Task: estimate the ML-r²SCAN result for Ge3B4O (space group P63/mmc).
Answer: magnetic moment per atom 0.00 μB per atom

Task: estimate the ML-r²SCAN result for In8GeTe4Se3 (space group R-3m).
Answer: interband ε2 at 1 eV 13

Q: What does ML-r²SCAN give for TaTi6Ru5 (space group Cmmm)?
A: The ρ × λ (best axis) is 12 ×10⁻¹⁶ Ω m².

Q: What does ML-r²SCAN give for NbPt2Ir (space group P4/mmm)?
A: The interband ε2 at 5 eV is 9.